{"compound": "PbN2Br2", "space_group": "C2/m", "method": "ML-r2SCAN+rVV10", "effective mass (holes) [m_0]": 2.1}